Estimates for ideal, clean interfaces

Fm-3m InTe(110) on Pm-3m Ba3SnO(110)
functional: surrogate r2SCAN+rVV10
work of separation: 1.2 J/m^2